{"compound": "CeZrCoCuPd8Se12", "space_group": "Cmmm", "method": "ML-r²SCAN", "remark": "without LO-TO splitting", "highest zone-center phonon [cm-1]": 279}